MoMn2 (P6/mmm) by ML-r2SCAN → bulk over shear modulus 1.3
CuNiGaF6 (P-31c) by ML-HSE06 → estimated least direct gap 2.4 eV
rhombohedral Cs₂SnW₃O₁₂ (#166) by ML-r2SCAN + SOC → conduction spin splitting 0 meV
tetragonal ScNi₂Au (#123) by ML-r2SCAN → interband ε2 (1 eV) 25
trigonal AgScP₂Se₆ (#163), N dopant on a Se site (NSe), in the growth limit that most favours this defect by ML-r2SCAN+rVV10 with HSE06 band edges (remark: further charges may be stable) → formation energy with Fermi level at valence band top (charge 0) 2.3 eV
cubic SrAuAlIn (#216) by ML-r2SCAN → formation energy with spin-orbit coupling -0.4 eV/atom
Rb4Be4As3PO16 (Pna21) by ML-HSE06 → reflectance below the gap 0.048
hexagonal LaAu₄Ga₆ (#187) by ML-r2SCAN → interband ε2 (1 eV) 59